an ML model of a dielectric-dependent hybrid + SOC predicts that β-Al0.5Ga1.5O3/β-Al0.5In0.25Ga1.25O3 on β-AlIn0.25Ga0.75O3(001) (remark: this method failed a lab check) has a ΔEv (β-Al0.5Ga1.5O3 relative to β-Al0.5In0.25Ga1.25O3) of 0.0 eV.
ML-r2SCAN meta-GGA gives a neutral Sc monovacancy (V_Sc) in LuSc7S12 (lutetium scandium sulfide) (space group I212121) (Sc-rich) an E_f of 8.4 eV.